Estimated by a model fitted to DFT

ML-r²SCAN+rVV10 run on orthorhombic MoGe2(101)/rhombohedral NaN3(01-12) (remark: this method failed a lab check: work of separation) finished: work of separation W_sep = 0.79 J m⁻²